At the ML-RPBE level, the (100) surface plane of MgInAlTe₄ (space group I-4) shows an Ead of H using RPBE of 0.68 eV. According to an ML model of the study of adsorption in HSE06+D4 (starting from r2SCAN's structures), the (100) surface plane of In₂CoPtRh₉ (space group F-43m) has an adsorption energy E_ads of OH calculated using HSE06 with the D4 dispersion correction of -0.13 eV. At the ML-BEEF-vdW, on RPBE's structures level, the (01-18) surface plane of ZrTcC₂ (space group R-3m) shows a BEEF-vdW hydrogen adsorption energy E_ads of -0.31 eV. According to an ML model of the study of adsorption in HSE06+D4 (starting from r2SCAN+rVV10's structures), the (112) surface plane of CaMg₈ (space group I4/mmm) has an adsorption energy E_ads of CO calculated using HSE06 with the D4 dispersion correction of -0.96 eV.